Estimated by a model fitted to DFT

[surrogate HSE06] monoclinic hafnium oxide (space group P21/c), Be-C pair (Be_{Hf}–C_{O}) (remark: shallow levels aren't counted): charge-state transition level (0/-4) referenced to the VBM = 4 eV